45.4Al₂O₃–46.2SrO–8.5P₂O₅ glass (mol%) by ML-r²SCAN+rVV10 (remark: a learned potential made the glass) -> formation energy per atom -3.21 eV per atom
(001) MoCd₃S₄ surface [P4̄2m, no. 111] by ML-RPBE -> H adsorption energy (RPBE) 0.17 eV
AgMgGaSe3 [Cm], Ba on Ag's site, in the growth that favours it most by ML-r²SCAN+rVV10 with HSE06 band edges (remark: further charges may be stable) -> midgap formation energy 1.85 eV
CuLiF₅ [C2/c, no. 15] by ML-r²SCAN -> electron effective mass 1.31 mₑ
La₂BaO₂F₄ [I4/mmm, no. 139] by ML-r²SCAN, quasi-harmonic to first order -> mean linear thermal expansion coefficient at 300 K from r2SCAN 15.3 ppm/°C
Ir₂Zr₃Ag₂ [Cmmm, no. 65] by ML-r²SCAN -> ΔH_f -0.55 eV per atom
Ge–Si₀.₈₄₃₇₅Ge₀.₁₅₆₂₅ heterointerface on Si(001) by ML-HSE06+SOC (remark: this method failed a lab check) -> valence band offset ΔE_v (positive if lower in Si₀.₈₄₃₇₅Ge₀.₁₅₆₂₅) 0.90 eV
ZrTe₂–1L GeS interface by ML-r²SCAN+rVV10 with HSE06 band edges (remark: this method failed a lab check) -> electron Schottky barrier 1.81 eV
(221) AlFe₁₄Ge surface [Pm3̄m, no. 221] by ML-r²SCAN -> work function 4.16 eV
amorphous SiO₂/HfO₂ stack with an oxide layer whose cations are 50% silver and 50% tungsten by ML-r²SCAN (remark: a learned potential made the glass; this method failed a lab check; the HfO2 is largely crystalline) -> ΔV_T -0.679 V
In₀.₆₂₅Ga₀.₃₇₅As–In₀.₇₅Al₀.₂₅As₀.₅P₀.₅ heterointerface on InP(001) by ML-HSE06+SOC (remark: this method failed a lab check) -> valence band offset ΔE_v (positive if lower in In₀.₇₅Al₀.₂₅As₀.₅P₀.₅) 0.35 eV
film of TaRu on 6H-SiC(0001̄) by ML-r²SCAN with HSE06 band edges (remark: this method failed a lab check) -> electron Schottky barrier 1.01 eV